These calculated values have been blurred a little, so none is exact.

The table lists the approximate r²SCAN+rVV10 with HSE06 band edges Ev(SiH) - Ev(In2Se3-tet) for the 2D heterostructure In2Se3-tet/SiH (remark: this method failed a lab check: barrier for holes) as 0.2 eV.
With the approximate r²SCAN+rVV10 with HSE06 band edges functional, the Ec(PtTe2) - Ec(ZnPS3) for the 2D heterostructure PtTe2/ZnPS3 works out to about -0.45 eV.
Modelling the interface of AlGaSb (Al content 25%) with GaAsSb (Sb content 68.75%) on In0.9375Ga0.0625As(001) with approximate HSE06+SOC, one finds that the Ev(Al0.25Ga0.75Sb) - Ev(GaAs0.3125Sb0.6875) is about -0.1 eV.
Within approximate r2SCAN, the transition level ε(+2/+1) measured from the VBM for C on O's site next to C on O's site in HfO2 (Pca21) (remark: a level of C_O–C_O may be missing) comes to 2.8 eV.
For the binding energy Eb (positive means attraction) for p-type limit, EF = Ev of a Mg substitutional on Si adjacent to a Ge substitutional on Si (Mg_{Si}–Ge_{Si}) in β-silicon nitride (remark: the host may rearrange around Ge_Si–Mg_Si(+1)), approximate HSE06 yields about 0.19 eV.
For a Σ5(210) grain boundary in Rh with S at interstitial site 1 and C at interstitial site 2, the average segregation energy per defect at the approximate r²SCAN (Ansatz, on a learned potential's structure, coarse mesh) level of theory is -0.48 eV.
Q: What is the approximate r²SCAN+rVV10 with HSE06 band edges Ev(SbI3) - Ev(GaS) for the 2D heterostructure GaS/SbI3 (remark: this method failed a lab check: barrier for holes)? A: 0.2 eV.
Note that the approximate r2SCAN E_seg,min for Au in Ni at 400 K is -1.0 eV.
Density functional theory with approximate HSE06 puts the E_seg (relative to bulk AlAs) for the AlAs/GaAs(001) heterojunction with an interfacial Bi_As defect (at a coverage of 1.56 × 10¹⁴ atoms cm⁻²) at -0.31 eV.
For interstitial B diffusion in rhombohedral lithium tantalate (q = +3), the activation barrier for 3D migration (upper bound) expected from approximate r2SCAN is about 1.36 eV.
[approximate r²SCAN (VASP, relaxed)] The impurity segregation energy from the bulk for the B-doped a-Ti0.50Si0.50/Si contact (sample 13, dopant on Si site 1 in plane 5, with 4 Si neighbors) is about -0.47 eV.
For a system consisting of the interface of CdSe with In0.75Ga0.25P0.375Sb0.625 on GaSb(110), the approximate HSE06+SOC Ev(CdSe) - Ev(In0.75Ga0.25P0.375Sb0.625) is about -1.3 eV.
